Q: What does ML-r2SCAN give for Rh2Pd25Co3Se40 (F-43m)?
A: The reflectivity for light of wavelength 450 nm is 48.9 %.